# ML estimates for materials that may not exist (not simulated directly)

- Co8Te3SeO12 [#2]: ML-r²SCAN elastic stiffness C44 26.1 GPa
- Mg2Ti9Mo2Rh2 [#225]: ML-r²SCAN elastic stiffness C44 43.8 GPa
- ScTiSn4Ag2 [P4/mmm]: ML-r²SCAN elastic stiffness C44 31.7 GPa
- Y4SbTe2S [#10]: ML-r²SCAN elastic stiffness C44 60.9 GPa
- C5H5AgN3O5 [#62]: ML-r2SCAN+rVV10 elastic stiffness C44 8.4 GPa
- InNi4Au [#216]: ML-r²SCAN elastic stiffness C44 76.4 GPa
- SrMn3O5 [#11]: ML-r2SCAN+U elastic stiffness C44 65.4 GPa
- MnV10Cr5Hg2Ru2 [#71]: ML-r²SCAN elastic stiffness C44 54.0 GPa
- SrZnB2O5 [#5]: ML-r²SCAN elastic stiffness C44 23.2 GPa
- SrV9Fe3Mo3Au2 [#12]: ML-r²SCAN elastic stiffness C44 50.5 GPa
- CsHgCl3 [P3121]: ML-r2SCAN+rVV10 elastic stiffness C44 8.6 GPa
- RbNP2O7 [#14]: ML-r2SCAN+U elastic stiffness C44 12.6 GPa
- LaRu10Se [P6/mmm]: ML-r²SCAN elastic stiffness C44 65.9 GPa
- Sr3Rh4Si4 [#217]: ML-r²SCAN elastic stiffness C44 53.8 GPa
- Sr12In6Al [#204]: ML-r²SCAN elastic stiffness C44 12.5 GPa
- PtPd2Zn6 [#12]: ML-r²SCAN elastic stiffness C44 70.8 GPa
- Tb2Dy6O21 [#2]: ML-r2SCAN+U elastic stiffness C44 58.6 GPa
- Ni2PtO4 [#64]: ML-r²SCAN elastic stiffness C44 67.9 GPa
- Sr2ScMo3As4 [#115]: ML-r²SCAN elastic stiffness C44 31.9 GPa
- Rb2Cr4O13 [#14]: ML-r²SCAN elastic stiffness C44 7.5 GPa
- Hf6LiSb2 [#189]: ML-r²SCAN elastic stiffness C44 88.6 GPa
- BaSrUCrS6 [#12]: ML-r2SCAN+rVV10 elastic stiffness C44 33.1 GPa
- La4SbGa [#123]: ML-r2SCAN+rVV10 elastic stiffness C44 27.2 GPa
- Y2Fe15Co6 [#122]: ML-r²SCAN elastic stiffness C44 70.9 GPa